Estimated by a model fitted to DFT

formula & method & remark & work of separation [J/m²] \\
\hline
Cmce CoGe$_2$(110) on a R-3m LiPb(11-20) substrate & ML-r2SCAN+rVV10 & - & 1.6 \\
Cmcm SrSn(001) on Pnma Ir2Si(001) & ML-r2SCAN+rVV10 & - & 2.09 \\
R32 Ni3S2(10-11) on Pm-3n V3Sn(100) & ML-r2SCAN+rVV10 & - & 2.95 \\
P6/mmm NbB$_2$(10-11) on a Pnma SnSe(100) substrate & ML-r2SCAN+rVV10 & this method failed a lab check: work of separation & 0.89 \\
R-3m PtCoO$_2$(01-12) on a Fddd SrN$_6$(113) substrate & ML-r2SCAN+rVV10 & this method failed a lab check: work of separation & 0.82 \\
P-6m2 TaN(10-10) on Pm-3m BaSnO3(100) & ML-r2SCAN+rVV10 & this method failed a lab check: work of separation & 2.17 \\
C2/m TaTe2(20-1) on R-3 La4Ti3O12(01-12) & ML-r2SCAN+rVV10 & this method failed a lab check: work of separation & 0.52 \\
I4/mmm Sr$_4$As$_2$O(001) on a P6$_3$/mmc SrIn$_2$P$_2$(0001) substrate & ML-r2SCAN+rVV10 & - & 1.14 \\
Fm-3m Co2FeGa(111) on Pnma NiGe(101) & ML-r2SCAN+rVV10 & - & 3.94 \\
F-43m InP(110) on a P-3m1 Mg$_3$Nb$_6$O$_{11}$(01-12) substrate & ML-r2SCAN+rVV10 & - & 1.38 \\
Pb(001) bonded to Bi$_2$O$_3$(−101) & ML-r2SCAN+rVV10 & this method failed a lab check: a work of adhesion's change between two substrates & 0.55 \\
Fm-3m Fe$_3$Al(100) on a P6$_3$/mmc Dy(10-10) substrate & ML-r2SCAN+rVV10 & - & 3.15 \\
Pbcn W$_2$C(101) on a R-3m MoB$_2$(10-11) substrate & ML-r2SCAN+rVV10 & - & 5.28 \\
Fm-3m LuS(100) on a R-3m Sr$_2$NI(11-20) substrate & ML-r2SCAN+rVV10 & this method failed a lab check: work of separation & 0.57 \\
Pm-3m LaMg(100) on a P2$_1$/c Pt$_5$Se$_4$(001) substrate & ML-r2SCAN+rVV10 & - & 2.84 \\
I4/m Zr$_5$Te$_4$(110) on a Fm-3m Na$_2$S(110) substrate & ML-r2SCAN+rVV10 & this method failed a lab check: work of separation & 0.58 \\
C2/c Ta$_6$S(001) on a Pnma PtSi(101) substrate & ML-r2SCAN+rVV10 & - & 4.64 \\
I-42d CuInS$_2$(101) on an I-42d CuGaSe$_2$(101) substrate & ML-r2SCAN+rVV10 & - & 1.13 \\
Pm-3m YbHg(100) on a Pm-3m KTaO$_3$(100) substrate & ML-r2SCAN+rVV10 & this method failed a lab check: work of separation & 0.95 \\
Pm-3m TlCl(100) on a Fd-3m Si(110) substrate & ML-r2SCAN+rVV10 & - & 0.4 \\
Pm-3m FeCo(110) on P63/mmc Re(10-10) & ML-r2SCAN+rVV10 & - & 4.72 \\
Im-3m Na(110) on a P2$_1$/m Ir$_4$Si$_5$(001) substrate & ML-r2SCAN+rVV10 & - & 1.58 \\
R-3m B6P(01-12) on F-43m GaAs(110) & ML-r2SCAN+rVV10 & - & 1.67 \\
Fm-3m ThO$_2$(110) on a R-3m KErS$_2$(10-14) substrate & ML-r2SCAN+rVV10 & - & 1.08 \\